Machine-learning estimates, not calculations

α-Al2O3, nearest-neighbor pair of a Na_i interstitial and substitutional fluorine on the oxygen sublattice by ML-predicted HSE06 → neutral-state association energy 2.43 eV
Si2N2O (space group Cmc21), C on O's site next to Cd on Si's site by ML-predicted HSE06 → binding energy (positive if they attract) (Fermi level at the valence band's top) 3.73 eV